Surrogate-model predictions

When cubic FeCo(110) deposited on cubic SrPd₂(100) is calculated with surrogate r²SCAN+rVV10, the work of separation (WoS) is 2.59 J m-2.
We ran surrogate r²SCAN+rVV10 on P4/nmm ZrS(001) on Pm-3m FeNi3(111) and found that its work of separation (WoS) is 1.87 J m-2.
When rhombohedral YOF(0001) deposited on rhombohedral RbLuO₂(101̄4) is calculated with surrogate r²SCAN+rVV10, the work of separation (WoS) is 0.55 J m-2.
We ran surrogate r²SCAN+rVV10 on CsCl-type NdCd(110) deposited on orthorhombic RuSb₂(110) (remark: this method failed a lab check: work of separation) and found that its work of separation (WoS) is 1.87 J m-2.
When orthorhombic AlO₂H(100) deposited on tetragonal PbClF(001) is calculated with surrogate r²SCAN+rVV10, the work of separation (WoS) is 0.27 J m-2.
We ran surrogate r²SCAN+rVV10 on TaN(101̄0) [P6̄2m] deposited on rutile RuO₂(101) and found that its work of separation (WoS) is 3.73 J m-2.
We ran surrogate r²SCAN+rVV10 on cubic YPd₃(100) deposited on orthorhombic NiSi(111) and found that its work of separation (WoS) is 3.84 J m-2.
When orthorhombic Ni₃B(011) deposited on tetragonal Ca₃BN₃(110) is calculated with surrogate r²SCAN+rVV10 (remark: this method failed a lab check: work of separation), the work of separation (WoS) is 2.47 J m-2.
We ran surrogate r²SCAN+rVV10 on Pm-3m YPd3(111) on Pm-3m Ti3InN(110) and found that its work of separation (WoS) is 3.47 J m-2.
We ran surrogate r²SCAN+rVV10 on I4/mcm Co2B(211) on P63/mmc Tb(10-10) and found that its work of separation (WoS) is 4 J m-2.
We ran surrogate r²SCAN+rVV10 on hexagonal TaSi₂(101̄0) deposited on rutile RuO₂(110) and found that its work of separation (WoS) is 3.62 J m-2.
We ran surrogate r²SCAN+rVV10 on cubic Cs₂PbCl₆(110) deposited on monoclinic Cu₂GeS₃(010) and found that its work of separation (WoS) is 0.41 J m-2.